Estimated by a model fitted to DFT

| formula | space group | system | method | remark | result |
|---|---|---|---|---|---|
| GaN (gallium nitride) | - | H interstitial paired with a Ni interstitial | estimated HSE06 | shallow levels aren't counted | (3+/2+) level's depth below the conduction band minimum 2.92 eV |
| 4H-silicon carbide | - | Sn incorporated on the C sublattice paired with an O interstitial | surrogate HSE06 | shallow levels aren't counted | (0/2-) level's depth below the conduction band minimum 0.69 eV |
| MgO (magnesium oxide) | - | vacancy on the O sublattice paired with a vanadium interstitial | ML-estimated HSE06 | shallow levels aren't counted | (5+/3+) level's depth below the conduction band minimum 5.16 eV |
| rutile germanium dioxide | P4₂/mnm | Be incorporated on the Ge sublattice paired with Sn incorporated on the Ge sublattice | surrogate HSE06 | shallow levels aren't counted | donor ionization energy (1+/0) 3.45 eV |
| m-zirconia | - | Hf incorporated on the Zr sublattice paired with W incorporated on the Zr sublattice | estimated HSE06 | shallow levels aren't counted | (2+/1+) level's depth below the conduction band minimum 2.27 eV |
| cubic yttrium oxide | - | In incorporated on the Y sublattice paired with antisite O on the Y sublattice | surrogate HSE06 | shallow levels aren't counted | (3-/4-) level's depth below the conduction band minimum 0.58 eV |
| AlN (aluminum nitride) | - | Mn incorporated on the Al sublattice paired with S incorporated on the N sublattice | estimated HSE06 | shallow levels aren't counted | (0/1-) level's depth below the conduction band minimum 0.2 eV |
| theta-Al2O3 | C2/m | Mg on Al's site next to interstitial F | ML-HSE06 | shallow levels aren't counted | (0/1-) level's depth below the conduction band minimum 5.37 eV |
| α-quartz silica | P3₂21 | Cd incorporated on the Si sublattice paired with Nb incorporated on the Si sublattice | surrogate HSE06 | shallow levels aren't counted | (0/1-) level's depth below the conduction band minimum 5.66 eV |
| monoclinic hafnium oxide | - | Sc incorporated on the Hf sublattice paired with Si incorporated on the Hf sublattice | ML-HSE06 | shallow levels aren't counted | (1-/2-) level's depth below the conduction band minimum 0.8 eV |
| tetragonal SrTiO3 | I4/mcm | Ge on Sr's site next to P on Sr's site | estimated HSE06 | shallow levels aren't counted | (5+/3+) level's depth below the conduction band minimum 1.55 eV |
| rhombohedral perovskite lanthanum aluminate | - | As incorporated on the O sublattice paired with In incorporated on the Al sublattice | ML-HSE06 | shallow levels aren't counted | donor ionization energy (1+/0) 3.11 eV |
| zinc-blende CdTe | F-43m | Mo on Cd's site next to interstitial Li | estimated HSE06 | shallow levels aren't counted | (2+/1+) level's depth below the conduction band minimum 1.13 eV |
| Si (silicon) | - | S on a lattice site paired with a K interstitial | ML-predicted HSE06 | shallow levels aren't counted | (2+/1+) level's depth below the conduction band minimum 1.01 eV |
| BN (boron nitride) | F4̄3m | Mg incorporated on the B sublattice paired with a C interstitial | ML-predicted HSE06 | shallow levels aren't counted | (0/1-) level's depth below the conduction band minimum 2.7 eV |
| zinc-blende GaAs | F-43m | N on As's site next to interstitial K | ML-HSE06 | shallow levels aren't counted | (1+/1-) level's depth below the conduction band minimum 0.1 eV |
| Cu2O | Pn-3m | Re on Cu's site next to interstitial H | ML-estimated HSE06 | shallow levels aren't counted | donor ionization energy (1+/0) 0.52 eV |
| ZrSiO4 | I41/amd | Be on Si's site next to Y on Zr's site | ML-predicted HSE06 | shallow levels aren't counted | (2-/3-) level's depth below the conduction band minimum 4.31 eV |
| rutile tin dioxide | - | I incorporated on the O sublattice paired with a vanadium interstitial | ML-predicted HSE06 | shallow levels aren't counted | (4+/3+) level's depth below the conduction band minimum 1.21 eV |
| beta-Ga2O3 | C2/m | Be on Ga's site next to interstitial O | estimated HSE06 | shallow levels aren't counted | donor ionization energy (1+/0) 3.16 eV |
| AlAs (aluminum arsenide) | - | Be incorporated on the Al sublattice paired with F incorporated on the As sublattice | ML-HSE06 | shallow levels aren't counted | (1+/1-) level's depth below the conduction band minimum 0.7 eV |
| InGaZnO₄ (IGZO) | P2/m | Sn incorporated on the In sublattice paired with a Cr interstitial, ordered alloy | ML-HSE06 | shallow levels aren't counted | (2+/1+) level's depth below the conduction band minimum 0.63 eV |
| ordered Hf₀.₅Zr₀.₅O₂ | Pc | Re incorporated on the Zr sublattice paired with Sr incorporated on the Hf sublattice, ordered alloy | ML-HSE06 | shallow levels aren't counted | (0/1-) level's depth below the conduction band minimum 2.44 eV |
| anatase (titanium dioxide) | - | Mg incorporated on the Ti sublattice paired with a Cr interstitial | surrogate HSE06 | shallow levels aren't counted | donor ionization energy (1+/0) 1.18 eV |